Ti$_2$RuO$_5$ (Cc)
functional: ML-PBEsol+U
remark: without LO-TO splitting
maximum zone-center phonon frequency (no LO-TO splitting): 727 cm^-1

Os$_5$Ga$_3$ (I4/mcm)
functional: ML-r²SCAN
remark: without LO-TO splitting
maximum zone-center phonon frequency (no LO-TO splitting): 291 cm^-1

Ba4NaSc4P3O18 (P63/m, #176)
functional: ML-r²SCAN
remark: without LO-TO splitting
maximum zone-center phonon frequency (no LO-TO splitting): 1048 cm^-1

MgGa$_2$O$_4$ (Pnma)
functional: ML-r²SCAN
remark: without LO-TO splitting
maximum zone-center phonon frequency (no LO-TO splitting): 746 cm^-1

Rh$_4$CuGe$_2$ (R$\bar{3}$m)
functional: ML-r²SCAN
remark: without LO-TO splitting
maximum zone-center phonon frequency (no LO-TO splitting): 248 cm^-1

ZrTe$_6$Mo$_2$Rh (Cmm2)
functional: ML-r²SCAN
remark: without LO-TO splitting
maximum zone-center phonon frequency (no LO-TO splitting): 257 cm^-1

AlSb(BO$_3$)$_2$ (P$\bar{1}$)
functional: ML-r²SCANh
remark: without LO-TO splitting
maximum zone-center phonon frequency (no LO-TO splitting): 1367 cm^-1

K$_2$CdPb (Cmcm)
functional: ML-r²SCAN
remark: without LO-TO splitting
maximum zone-center phonon frequency (no LO-TO splitting): 156 cm^-1

TlBaVO$_4$ (P2$_1$2$_1$2$_1$)
functional: ML-r²SCAN
remark: without LO-TO splitting
maximum zone-center phonon frequency (no LO-TO splitting): 862 cm^-1

KTaO$_3$ (Pm$\bar{3}$m)
functional: ML-HSE
remark: without LO-TO splitting
maximum zone-center phonon frequency (no LO-TO splitting): 519 cm^-1

PrO(NO$_3$) (Pcca)
functional: ML-r²SCAN+rVV10
remark: without LO-TO splitting
maximum zone-center phonon frequency (no LO-TO splitting): 1636 cm^-1

Cu$_2$CdSiSe$_2$S$_2$ (Fmm2)
functional: ML-r²SCAN+rVV10
remark: without LO-TO splitting
maximum zone-center phonon frequency (no LO-TO splitting): 476 cm^-1

LiSiSbO$_5$ (C2/c)
functional: ML-r²SCAN
remark: without LO-TO splitting
maximum zone-center phonon frequency (no LO-TO splitting): 1025 cm^-1

MoSi2-type HfPd$_2$
functional: ML-r²SCAN
remark: without LO-TO splitting
maximum zone-center phonon frequency (no LO-TO splitting): 190 cm^-1

Ba4AsBr5 (Immm)
functional: ML-HSEsol
remark: without LO-TO splitting
maximum zone-center phonon frequency (no LO-TO splitting): 158 cm^-1

MgVO$_2$ (R$\bar{3}$m)
functional: ML-r²SCAN+U
remark: without LO-TO splitting
maximum zone-center phonon frequency (no LO-TO splitting): 560 cm^-1

ZrSnSiO$_6$ (P2$_1$/c)
functional: ML-r²SCAN
remark: without LO-TO splitting
maximum zone-center phonon frequency (no LO-TO splitting): 942 cm^-1

MgIn$_2$O$_4$ (Fd$\bar{3}$m)
functional: ML-r²SCAN
remark: without LO-TO splitting
maximum zone-center phonon frequency (no LO-TO splitting): 612 cm^-1

Cs$_4$K$_2$Ac$_3$Pu$_3$O$_{18}$ (I4$_1$/amd)
functional: ML-r²SCAN+U
remark: without LO-TO splitting
maximum zone-center phonon frequency (no LO-TO splitting): 774 cm^-1

AuMnInS$_4$ (Imma)
functional: ML-r²SCAN
remark: without LO-TO splitting
maximum zone-center phonon frequency (no LO-TO splitting): 348 cm^-1

Ba$_5$Hf$_2$S$_{11}$ (P$\bar{1}$)
functional: ML-r²SCAN
remark: without LO-TO splitting
maximum zone-center phonon frequency (no LO-TO splitting): 507 cm^-1

NbAs2PO10 (C2)
functional: ML-r²SCAN0
remark: without LO-TO splitting
maximum zone-center phonon frequency (no LO-TO splitting): 1197 cm^-1

MnNb$_2$S$_6$ (C2/m)
functional: ML-r²SCAN+rVV10
remark: without LO-TO splitting
maximum zone-center phonon frequency (no LO-TO splitting): 396 cm^-1

Li$_5$MgZnAs$_3$ (P3m1)
functional: ML-HSEsol
remark: without LO-TO splitting
maximum zone-center phonon frequency (no LO-TO splitting): 422 cm^-1

Rb$_6$Sr$_3$CdAg$_9$Cl$_{23}$ (Cmc2$_1$)
functional: ML-r²SCAN+rVV10
remark: without LO-TO splitting
maximum zone-center phonon frequency (no LO-TO splitting): 263 cm^-1

FeIn(BiO3)2 (R-3)
functional: ML-r²SCAN+U
remark: without LO-TO splitting
maximum zone-center phonon frequency (no LO-TO splitting): 629 cm^-1

Ca$_5$Y$_5$Ag$_5$Te$_9$S$_6$ (P$\bar{1}$)
functional: ML-r²SCAN+rVV10
remark: without LO-TO splitting
maximum zone-center phonon frequency (no LO-TO splitting): 296 cm^-1

SiP$_2$ (Pnma)
functional: ML-r²SCAN
remark: without LO-TO splitting
maximum zone-center phonon frequency (no LO-TO splitting): 548 cm^-1

CoTeP$_{12}$Au$_3$ (P$\bar{1}$)
functional: ML-r²SCAN
remark: without LO-TO splitting
maximum zone-center phonon frequency (no LO-TO splitting): 479 cm^-1

BiAlO3 (R3m)
functional: ML-r²SCAN
remark: without LO-TO splitting
maximum zone-center phonon frequency (no LO-TO splitting): 686 cm^-1

BaSrCdWO$_6$ (F$\bar{4}$3m)
functional: ML-r²SCAN+U
remark: without LO-TO splitting
maximum zone-center phonon frequency (no LO-TO splitting): 854 cm^-1

SrMn(AsO$_4$)$_2$ (P$\bar{3}$)
functional: ML-r²SCAN+U
remark: without LO-TO splitting
maximum zone-center phonon frequency (no LO-TO splitting): 944 cm^-1